ML-r2SCAN meta-GGA predicts that largely disordered LaW in contact with a-ZrO₂, with 2 O/nm² at the interface (remark: a learned potential made the glass; this method failed a lab check) has an EWF of 3.41 eV.